Estimated by a model fitted to DFT

Within ML-estimated r²SCAN+rVV10, a cubic SrTl(100)/cubic ScSb(100) junction is found to have an ideal work of separation (W_sep) of 1.2 J m-2. Within ML-estimated r²SCAN+rVV10, a cubic TaIr3(111)/cubic ScB12(111) junction is found to have an ideal work of separation (W_sep) of 6.1 J m-2. a hexagonal ZrB2(10-11)/rhombohedral AgScO2(01-12) junction was studied in ML-estimated r²SCAN+rVV10 (remark: this method failed a lab check: work of separation), where its ideal work of separation (W_sep) equals 2 J m-2. Within ML-estimated r²SCAN+rVV10, a wurtzite-stannite Cu2ZnSiS4(110)/rhombohedral NaRhO2(10-14) junction is found to have an ideal work of separation (W_sep) of 0.8 J m-2. a hexagonal WC(10-10)/tetragonal TiGa3(001) junction was studied in ML-estimated r²SCAN+rVV10, where its ideal work of separation (W_sep) equals 4 J m-2. a tetragonal LaCuOS(001)/tetragonal AgAuF4(100) junction was studied in ML-estimated r²SCAN+rVV10, where its ideal work of separation (W_sep) equals 1 J m-2. Within ML-estimated r²SCAN+rVV10, a tetragonal NbPd3(001)/cubic LaH2(110) junction is found to have an ideal work of separation (W_sep) of 2.2 J m-2. an orthorhombic V2B3(010)/cubic ZnTe(110) junction was studied in ML-estimated r²SCAN+rVV10 (remark: this method failed a lab check: work of separation), where its ideal work of separation (W_sep) equals 2.1 J m-2. Within ML-estimated r²SCAN+rVV10, a rhombohedral Ti2O3(0001)/CsCl-type TiRe(111) junction is found to have an ideal work of separation (W_sep) of 3 J m-2. Within ML-estimated r²SCAN+rVV10, an α-Ga(111)/PuBr3-type DyCl3(010) junction (remark: this method failed a lab check: work of separation) is found to have an ideal work of separation (W_sep) of 0.4 J m-2. an α-Co2Si(101)/trigonal Ge2Sb2Te5(0001) junction was studied in ML-estimated r²SCAN+rVV10 (remark: this method failed a lab check: work of separation), where its ideal work of separation (W_sep) equals 1.7 J m-2. an orthorhombic Nb2C(100)/trigonal Pr2O2Se(01-11) junction was studied in ML-estimated r²SCAN+rVV10 (remark: this method failed a lab check: work of separation), where its ideal work of separation (W_sep) equals 1.9 J m-2. an orthorhombic WTe2(001)/rhombohedral NiBr2(0001) junction was studied in ML-estimated r²SCAN+rVV10 (remark: this method failed a lab check: work of separation), where its ideal work of separation (W_sep) equals 0.3 J m-2. a hexagonal MgTe(11-20)/orthorhombic InI(010) junction was studied in ML-estimated r²SCAN+rVV10, where its ideal work of separation (W_sep) equals 0.2 J m-2. Within ML-estimated r²SCAN+rVV10, I4/mcm Ta2Ni(110) on Pm-3m LaPd3(110) is found to have an ideal work of separation (W_sep) of 4.2 J m-2. Within ML-estimated r²SCAN+rVV10, a cubic BP(110)/orthorhombic InI(010) junction is found to have an ideal work of separation (W_sep) of 0.8 J m-2.